Within ML-HSE06, Ba₇PbGa₃₂O₅₆ in C2, monoclinic is found to have a predicted band-gap energy of 4.0 eV.